Estimates for ideal, clean interfaces

With estimated r2SCAN+rVV10, we obtain for TiSi₂(021) (Cmcm) on Ba₂NF(011̄2) (R3̄m) (remark: this method failed a lab check: work of separation) a work per unit area to separate the interface into two free surfaces of 0.7 J/m^2. Calculations on SrMg(100) (Pm3̄m) on Zr₃Te(100) (I4̄) with estimated r2SCAN+rVV10 yield a work per unit area to separate the interface into two free surfaces of 2 J/m^2. With estimated r2SCAN+rVV10, we obtain for LiBr(110) (Fm3̄m) on LiOH(001) (P4/nmm) a work per unit area to separate the interface into two free surfaces of 0.2 J/m^2. Calculations on ThSe(100) (Fm3̄m) on TiGe₂(010) (Fddd) with estimated r2SCAN+rVV10 yield a work per unit area to separate the interface into two free surfaces of 1.5 J/m^2. Calculations on PdGe(111) (Pnma) on Ho(101̄1) (P6₃/mmc) with estimated r2SCAN+rVV10 yield a work per unit area to separate the interface into two free surfaces of 3.6 J/m^2. With estimated r2SCAN+rVV10, we obtain for Ag₂SO₄(011) (Fddd) on Ba₃V₂O₈(011̄2) (R3̄m) a work per unit area to separate the interface into two free surfaces of 1.1 J/m^2. With estimated r2SCAN+rVV10, we obtain for P4/mmm CoPt(101) on F-43m CdTe(111)A (remark: this method failed a lab check: work of separation) a work per unit area to separate the interface into two free surfaces of 1.3 J/m^2. Calculations on the B-terminated Mo₂B(001)–Ti(0001) interface with estimated r2SCAN+rVV10 (remark: this method has passed no lab check, and failed one on pairs that react) yield a reversible work per unit area to separate the interface into two free surfaces of 5.5 J/m^2. Calculations on RuTe₂(111) (Pa3̄) on TlBiTe₂(0001) (R3̄m) with estimated r2SCAN+rVV10 yield a work per unit area to separate the interface into two free surfaces of 0.7 J/m^2. With estimated r2SCAN+rVV10, we obtain for PtCoO₂(0001) (R3̄m) on Nd₂O₃(0001) (P3̄m1) (remark: this method failed a lab check: work of separation) a work per unit area to separate the interface into two free surfaces of 2.7 J/m^2. With estimated r2SCAN+rVV10, we obtain for AgMg(110) on SrO-ended SrTiO3(001) (cubic perovskite structure) (remark: this method failed a lab check: a work of adhesion's change between two substrates) a reversible work per unit area to separate the interface into two free surfaces of 0.8 J/m^2. Calculations on Fm-3m ThN(110) on I4/mmm BaO2(001) with estimated r2SCAN+rVV10 (remark: this method failed a lab check: work of separation) yield a work per unit area to separate the interface into two free surfaces of 5.3 J/m^2. With estimated r2SCAN+rVV10, we obtain for Mo₂C(010) (Pbcn) on Nb₂AlC(0001) (P6₃/mmc) a work per unit area to separate the interface into two free surfaces of 5.2 J/m^2. Calculations on HfSiS(001) (P4/nmm) on Na₂Te(110) (Fm3̄m) with estimated r2SCAN+rVV10 (remark: this method failed a lab check: work of separation) yield a work per unit area to separate the interface into two free surfaces of 0.3 J/m^2. With estimated r2SCAN+rVV10, we obtain for RbCaF₃(110) (Pm3̄m) on BaBiO₃(101̄) (C2/m) a work per unit area to separate the interface into two free surfaces of 1.3 J/m^2. Calculations on Cmce CoGe2(201) on P63/mmc Nb2GaC(0001) with estimated r2SCAN+rVV10 yield a work per unit area to separate the interface into two free surfaces of 4.5 J/m^2.